Output of a DFT surrogate for possibly hypothetical materials:

We ran ML-r2SCAN+rVV10 on AgNb2Te4 [Pm] and found that its ΔHf is -0.44 eV atom⁻¹.